formula & symmetry & theory & centre of the most intense infrared absorption band [cm⁻¹] \\
\hline
ZnFe₂CuI₂Br₆ & Pc & ML-r2SCAN+U and HSE06 & 212 \\